# Neural-network predictions for materials that may not exist

Task: estimate the ML-r2SCAN shifted to the HSE06 gap+SOC result for ZnLa2BaTe4S [I4/mcm].
Answer: direct optical absorption onset E_onset at 1 μm⁻¹ 1.8 eV

Q: What does ML-r2SCAN+rVV10 shifted to the HSE06 gap give for Cs4Y3CeS8 [R-3m]?
A: The direct optical absorption onset E_onset at 1 μm⁻¹ is 3.1 eV.